Estimates, from a fitted model

compound | ML-estimated bulk modulus [GPa]
AsRu₂: 219
Al₃Bi₅Yb: 47.0
Sn₀.₉₅Mg₀.₀₅O: 34.7
Rh₀.₈₅Mn₀.₁₅: 233
Ir₅Mg₁₄O₂₄: 155